Surrogate-model predictions

Calculations on Fm-3m TiN(100) on Fm-3m RbCl(100) with surrogate r2SCAN+rVV10 (remark: this method failed a lab check: work of separation) yield a work of separation of 0.33 J/m^2.
Calculations on hexagonal Mg(10$\bar{1}$0) grown on cubic Li$_{2}$S(111) with surrogate r2SCAN+rVV10 (remark: this method failed a lab check: work of separation) yield a work of separation of 0.36 J/m^2.